These calculated values have been blurred a little, so none is exact

compound & symmetry & system & theory & migration barrier (along [0 1 0]) [eV] \\
\hline
Al2O3 & C2/m & migration of interstitial Si, θ-phase, charge 0 & approximate r2SCAN & 0.44 \\